Estimated by a model fitted to DFT

| Crystal | Method | Work of separation [J/m²] |
|---|---|---|
| RbTmS2(10-14) (R-3m) grown on SrMg2As2(0001) (P-3m1) | ML-predicted r2SCAN+rVV10 | 0.78 |
| iridium monosilicide (101) (Pnma) grown on TmIn3(100) (Pm-3m) | ML-predicted r2SCAN+rVV10 | 2.59 |